{"compound": "TaRu–ZnO(10-10) interface", "method": "ML-r²SCAN with HSE06 band edges", "remark": "this method failed a lab check", "electron barrier height [eV]": -0.16}